Surrogate-model predictions

1. wurtzite GaN, F–Hf complex (FN–HfGa): ML-HSE06 pairing energy (positive if bound) for F_N⁰ + Hf_Ga¹⁺ -> (F_N-Hf_Ga)¹⁺ 0.52 eV
2. beta-Ga2O3 (C2/m, monoclinic), B–Na complex (BGa–NaGa): estimated HSE06 pairing energy (positive if bound) for Fermi level at the host's own trapped hole's level 0.87 eV
3. InGaZnO4 (P2/m, monoclinic), Mg–Na complex (Mg_Ga–Na_i), an ordered alloy: ML-estimated HSE06 pairing energy (positive if bound) for Mg_Ga⁰ + Na_i¹⁺ -> (Mg_Ga-Na_i)¹⁺ 0.14 eV
4. alpha-Al2O3 (R-3c, rhombohedral), Be–Hf complex (BeAl–HfAl): estimated HSE06 pairing energy (positive if bound) for n-type limit, EF = Ec -0.05 eV
5. wurtzite ZnO, Al–Cl complex (Al_Zn–Cl_i): ML-predicted HSE06 pairing energy (positive if bound) for n-type limit, EF = Ec -0.62 eV
6. bromellite (BeO), Ga–Re complex (GaBe–ReBe): ML-predicted HSE06 pairing energy (positive if bound) for Ga_Be¹⁺ + Re_Be⁰ -> (Ga_Be-Re_Be)¹⁺ 0.32 eV
7. MgO (Fm-3m, cubic), Hf–Y complex (HfMg–YMg): ML-HSE06 pairing energy (positive if bound) for Hf_Mg¹⁺ + Y_Mg¹⁺ -> (Hf_Mg-Y_Mg)²⁺ -0.31 eV
8. zinc-blende GaAs (F-43m), Mg on Ga's site next to interstitial Ni: surrogate HSE06 pairing energy (positive if bound) for Mg_Ga¹⁻ + Ni_i⁰ -> (Mg_Ga-Ni_i)¹⁻ 0.22 eV
9. zinc-blende CdTe (F-43m, cubic), Be–Cr complex (Be_Cd–Cr_i): ML-estimated HSE06 pairing energy (positive if bound) for Be_Cd⁰ + Cr_i¹⁺ -> (Be_Cd-Cr_i)¹⁺ 0.18 eV
10. HfZrO4 (Pc, monoclinic), P–Si complex (PHf–SiHf), an ordered alloy: surrogate HSE06 pairing energy (positive if bound) for Fermi level at the host's own trapped hole's level 0.89 eV
11. zircon-type HfSiO4, P–Ta complex (PO–TaSi): ML-predicted HSE06 pairing energy (positive if bound) for P_O⁵⁺ + Ta_Si¹⁺ -> (P_O-Ta_Si)⁶⁺ -0.61 eV
12. 4H-SiC (P63mc, hexagonal), Cl–Ga complex (ClSi–GaSi): surrogate HSE06 pairing energy (positive if bound) for Cl_Si¹⁻ + Ga_Si¹⁻ -> (Cl_Si-Ga_Si)²⁻ -0.09 eV
13. tetragonal SrTiO3, Sn–Zn complex (SnTi–ZnTi): ML-predicted HSE06 pairing energy (positive if bound) for Sn_Ti⁰ + Zn_Ti²⁻ -> (Sn_Ti-Zn_Ti)²⁻ -0.09 eV
14. 2H-WS2 (P63/mmc, hexagonal), Be–Sb complex (BeW–SbW): ML-HSE06 pairing energy (positive if bound) for Be_W³⁻ + Sb_W¹⁻ -> (Be_W-Sb_W)⁴⁻ -1.21 eV
15. C (Fd-3m), Bi on C's site next to F on C's site: surrogate HSE06 pairing energy (positive if bound) for neutral defects 6.45 eV
16. diamond-cubic Ge, Zn–O complex (Zn_Ge–O_i): surrogate HSE06 pairing energy (positive if bound) for Zn_Ge²⁻ + O_i⁰ -> (Zn_Ge-O_i)²⁻ 0.03 eV
17. monoclinic ZrO2 (P21/c, monoclinic), Sc–Mn complex (Sc_Zr–Mn_i): surrogate HSE06 pairing energy (positive if bound) for Sc_Zr¹⁻ + Mn_i³⁺ -> (Sc_Zr-Mn_i)²⁺ 1.08 eV
18. CuAu-I ordered InGaAs2 (P-4m2), Mg on Ga's site next to Ta on Ga's site, an ordered alloy: ML-predicted HSE06 pairing energy (positive if bound) for Mg_Ga¹⁻ + Ta_Ga¹⁺ -> (Mg_Ga-Ta_Ga)⁰ 0.32 eV
19. monoclinic HfO2 (P21/c, monoclinic), Se–H complex (Se_O–H_i): ML-estimated HSE06 pairing energy (positive if bound) for Se_O²⁺ + H_i¹⁺ -> (Se_O-H_i)³⁺ -0.05 eV
20. beta-Si3N4, Be–S complex (BeSi–SN): ML-HSE06 pairing energy (positive if bound) for EF = Ev + Eg/2 2.53 eV
21. zinc-blende GaP (F-43m, cubic), Mg–Cl complex (Mg_Ga–Cl_i): surrogate HSE06 pairing energy (positive if bound) for neutral defects 1.97 eV
22. Cu2O (Pn-3m), Ge on Cu's site next to Ge on Cu's site: estimated HSE06 pairing energy (positive if bound) for Ge_Cu⁰ + Ge_Cu¹⁺ -> (Ge_Cu-Ge_Cu)¹⁺ 0.13 eV
23. wurtzite AlN, Se–Y complex (SeN–YAl): ML-estimated HSE06 pairing energy (positive if bound) for Se_N⁰ + Y_Al⁰ + e⁻ -> (Se_N-Y_Al)¹⁻ 0.32 eV
24. c-Si, Ga at a substitutional site next to the vanadium interstitial: ML-predicted HSE06 pairing energy (positive if bound) for n-type limit, EF = Ec 0.5 eV
25. zinc-blende InP (F-43m), Se on P's site next to Ta on In's site: ML-predicted HSE06 pairing energy (positive if bound) for Se_P¹⁺ + Ta_In²⁺ -> (Se_P-Ta_In)³⁺ -0.9 eV
26. alpha-quartz SiO2 (P3221, trigonal), Al–Be complex (Al_Si–Be_i): estimated HSE06 pairing energy (positive if bound) for p-type limit, EF = Ev 1.39 eV
27. argutite (GeO2), Ti–Mn complex (Ti_Ge–Mn_i): surrogate HSE06 pairing energy (positive if bound) for Ti_Ge⁰ + Mn_i³⁺ -> (Ti_Ge-Mn_i)³⁺ 0.29 eV
28. 2H-MoS2, Cl–Ni complex (Cl_i–Ni_i): ML-predicted HSE06 pairing energy (positive if bound) for neutral defects 0.41 eV
29. A-La2O3, S–Cu complex (S_O–Cu_i): ML-HSE06 pairing energy (positive if bound) for S_O⁰ + Cu_i¹⁻ -> (S_O-Cu_i)¹⁻ 0.74 eV
30. rhombohedral perovskite LaAlO3, aluminum–lanthanum divacancy (VAl–VLa): ML-estimated HSE06 pairing energy (positive if bound) for p-type limit, EF = Ev 0.5 eV
31. 2H-WSe2, Hf–C complex (Hf_W–C_i): ML-HSE06 pairing energy (positive if bound) for Hf_W²⁻ + C_i²⁺ -> (Hf_W-C_i)⁰ 2.18 eV
32. cubic Y2O3, S–C complex (S_O–C_i): estimated HSE06 pairing energy (positive if bound) for neutral defects 0.62 eV